Estimates, from a fitted model

Columns: ML-estimated transverse acoustic velocity [km/sec]; ML-estimated Debye temperature θ_D [K]; ML-estimated bulk modulus [GPa]; ML-estimated atomic volume Ω [Å³ per atom]; ML-estimated total thermal conductivity [W/(m K)]
CaScFeO4 4.27, 580, 160, 11.62, 4.95
Hf0.87Ti0.13 2.08, 230, 106, 21.8, 19.4
ScNi3 3.03, 410, 150, 12.80, 26.9
Mg3C 4.09, 510, 65, 16.95, 28.4
CsCr3Cl10 1.97, 220, 18.0, 24.2, 1.19
Ba2Ti8Sn6Ge3 2.70, 310, 82, 21.6, 1.72
MgTiPd2Sb2 2.38, 280, 100, 19.56, 2.82
Cr5Sb3 2.45, 300, 86, 17.18, 4.60
Ti6V6Ir3S11 3.24, 360, 122, 15.37, 3.28
ordered CdGeAs1.5P0.5 2.39, 260, 70, 24.1, 3.21
In0.88Ga0.12As 2.29, 250, 60, 27.2, 8.3
Cs2ScPtBr7 1.26, 120, 14.3, 33.7, 0.472
BaCrAgSb2 1.98, 200, 46.1, 26.7, 1.16
VPS3 (vanadium phosphorus trisulfide) 2.61, 280, 31.4, 19.48, 3.75
Sr0.94Mn0.57Te1.43O6 2.85, 370, 102, 13.18, 2.12
AsPb2F11 1.55, 200, 25.2, 15.36, 0.94
Ba2ErCoPO3 2.64, 290, 81, 18.35, 3.71
FeSnTe3 1.59, 160, 28.2, 28.4, 1.51
Ti2AlC0.59N0.41 5.4, 730, 153, 13.46, 31.0
Pd5HgSb 1.87, 240, 140, 16.57, 41.6
BaNi2As1.95P0.05 2.11, 240, 65, 20.0, 13.5
Ni6Ge1.94P1.06 2.67, 350, 177, 11.54, 20.2